According to ML-r2SCAN+rVV10, RbSrRhBr6 in P-31c has a distance to the next valence band of 0.000 eV.
According to ML-DFT-r2SCAN, K4SiO4 in C2/c has a distance to the next conduction band of 1.82 eV.
According to ML-r2SCAN+rVV10 shifted to the HSE06 gap, Hg3ThTe2Cl6 in P4_2/m has a birefringence at 589 nm of 0.186.
At the ML-r2SCAN+rVV10 level, Tm2Hf3Se6 in Cm shows a mean interband ε2 from 800 to 2500 nm of 20.0.
According to ML-DFT-r2SCAN, CuMgO2 in I4_1/amd has a largest atomic moment of 0.61 μB.
According to ML-DFT-r2SCAN, CaMg7Al5 in Imm2 has a daylight through a 10 nm film of 16.6 %.
According to ML-DFT-r2SCAN, Y6V2Ir in Immm has a largest spin moment within a sphere of 2.03 μB.
At the ML-DFT-r2SCAN level, LaAu2ZnSi in I-4m2 shows an elastic constant (C44) of 39.2 GPa.
According to ML-DFT-r2SCAN, a (0001) slab of Y4AgGaPt2 in R-3m has a tensile surface stress averaged over directions of 1.56 N/m.
At the ML-DFT-r2SCAN level, Sr3Ti2Bi3P7Pt12 in P63/mmc shows a volume of 19.1 Å³ per atom.
At the ML-r2SCAN+rVV10 level, a TiAl3 (101) [I4/mmm]/NbIr3 (100) [Pm-3m] junction shows a contact potential of -0.65 eV.
At the ML-r2SCAN+rVV10 level, GaSi3N5 in P2/m shows a cohesive energy of 5.74 eV/atom.
According to ML-DFT-r2SCAN, Co5Pt4Ge in P4/m has a reflectance (633 nm) of 63.5 %.
According to ML-r2SCAN+U shifted to the HSE06 gap, Sr3BiSi2Sc2O12 in C2/m has an onset of direct absorption at 1 per μm of 1.80 eV.
At the ML-r2SCAN+rVV10 level, ordered Ge3Te0.6S0.4 in R3m shows an interband ε2 (1 eV) of 14.5.
According to ML-DFT-r2SCAN, YNbRh6 in P6_3/mmc has a rms Fermi velocity of 3.96 ×10⁵ m/s.
According to ML-DFT-r2SCAN, Sc5V15In4As6C10 in Cm has a reflectance (450 nm) of 46.8 %.
At the ML-DFT-r2SCAN level, Mg6Zr17C2N12 in P4/nmm shows a density of 5.96 g/cm³.
At the ML-r2SCAN+U shifted to the HSE06 gap level, Ta2MoO6 in P2/m shows an onset of direct absorption at 1 per μm of 1.00 eV.
At the ML-DFT-r2SCAN level, CaPdGa3 in Cmcm shows a highest plasma frequency of 4.58 eV.
According to ML-r2SCAN+rVV10, F-43m CdTe(110) on R-3m CdCN2(01-12) has a shortest distance across of 2.34 Å.
According to ML-DFT-r2SCAN, VMnB4 in P6/mmm has a sunlight absorbed by an opaque piece of 42.2 %.
According to ML-DFT-r2SCAN, ordered Zr0.75Ti0.25Al0.75Ga0.25 in C2/m has a reflectance (550 nm) of 49.8 %.
According to ML-DFT-r2SCAN, Sb3AuZn in P2_1/m has an elastic constant (C11) of 84 GPa.